Estimates from a network trained on simulations for materials that may not exist (not calculations).

PdGe/InAs(001) was studied in ML-r2SCAN meta-GGA, where its interfacial energy σ equals 0.74 J m-2.